Machine-learning estimates, not calculations

| formula | theory | remark | ideal work of separation (W<sub>sep</sub>) [J m⁻²] |
|---|---|---|---|
| V<sub>3</sub>B<sub>4</sub>(110)/Cr(110) | ML-r²SCAN+rVV10 | - | 4.37 |
| Pnma Ni2Ge(101) on Cmce Ga(100) | ML-r²SCAN+rVV10 | - | 2.48 |
| In(001)/SiTe<sub>2</sub>(0001) | ML-r²SCAN+rVV10 | - | 0.69 |
| P21/m Ir4Si5(001) on Fm-3m Yb(110) | ML-r²SCAN+rVV10 | - | 2.64 |
| tetragonal MoO<sub>2</sub>(100)/FeF<sub>2</sub>(101) | ML-r²SCAN+rVV10 | this method failed a lab check: work of separation | 1.66 |
| cubic ZnS(110)/ZrSe<sub>2</sub>(0001) | ML-r²SCAN+rVV10 | - | 0.21 |
| GdNbO<sub>4</sub>(010)/YF<sub>3</sub>(101) | ML-r²SCAN+rVV10 | - | 0.88 |
| ZnAl<sub>2</sub>Te<sub>4</sub>(100)/WSe<sub>2</sub>(0001) | ML-r²SCAN+rVV10 | - | 0.19 |